{"compound": "Sm2HfS5", "space_group": "Pnma", "method": "ML-r2SCAN", "optical permittivity ε_opt": 7.9}